Calculated results with some random noise added

Within approximate HSE06, a complex of a vacancy on the Y site and a H_i interstitial in bixbyite Y2O3 (remark: the host may rearrange around v_Y–H_i(+1)) is found to have an energy lowering upon pairing, v_Y(0) + H_i(+1) → v_Y–H_i(+1) of 1.51 eV.
Ti substituting for Hf beside N substituting for O in ferroelectric orthorhombic HfO2 was studied in approximate HSE06, where its pair binding energy (N_O(+3) + Ti_Hf(0) → N_O–Ti_Hf(+3)) equals 0.95 eV.
Within approximate HSE06, an O_i interstitial beside a nitrogen atom at an interstitial site in 4H-SiC (remark: N_i–O_i can rearrange into a lower defect; N_i can rearrange into a lower defect) is found to have a binding energy in the neutral charge state of 1.26 eV.
The 1NN complex of Al substituting for Ge with Al occupying one Ge site in rutile GeO2 was studied in approximate HSE06, where its fixed-charge binding energy for Al_Ge(0) + Al_Ge(0) → Al_Ge–Al_Ge(0) equals 0.2 eV.
Sn at a site normally held by C as a nearest neighbour of substitutional Be on the C site in diamond (C) was studied in approximate HSE06, where its pair binding energy at total charge 0 equals 5.85 eV.
Within approximate HSE06, a V_Cd vacancy beside In substituting for Cd in zinc-blende CdTe is found to have an association energy for In_Cd(+1) + v_Cd(-2) → In_Cd–v_Cd(-1) of 0.44 eV.
C on Si's site next to interstitial Cu in alpha-quartz SiO2 was studied in approximate HSE06 (remark: C_Si–Cu_i can rearrange into a lower defect), where its binding energy (positive if they attract) (C_Si(0) + Cu_i(0) → C_Si–Cu_i(0)) equals 1.71 eV.
Hf on La's site next to a vacancy of La in hexagonal La2O3 was studied in approximate HSE06 (remark: Hf_La–v_La(-4) may not be converged), where its energy gain upon Hf_La(-1) + v_La(-3) → Hf_La–v_La(-4) equals 0.05 eV.
Within approximate HSE06, an interstitial N atom and a single Hf atom replacing Al side by side in wurtzite AlN is found to have a fixed-charge binding energy (q = -2) of 3.13 eV.
Within approximate HSE06, Si replacing a Zr atom next to an O interstitial in monoclinic ZrO2 (remark: the host may rearrange around Si_Zr–O_i(+2)) is found to have a binding energy of the complex formed via Si_Zr(0) + O_i(+2) → Si_Zr–O_i(+2) of 0.84 eV.
Within approximate HSE06, W on Hf's site next to a vacancy of Hf in Hf0.5Zr0.5O2 in hafnia's polar orthorhombic form, with Hf and Zr in alternate (001) planes (remark: W_Hf–v_Hf can rearrange into a lower defect; v_Hf can rearrange into a lower defect; a level of W_Hf–v_Hf may be missing) is found to have an energy lowering upon pairing, W_Hf(+1) + v_Hf(-4) → W_Hf–v_Hf(-3) of 0.98 eV.
Within approximate HSE06, a complex of a vacancy on the O sublattice and a vacant La site at nearest-neighbour separation in rhombohedral LaAlO3 is found to have a charge-conserving binding energy for v_La(-3) + v_O(+1) → v_La–v_O(-2) of 0.44 eV.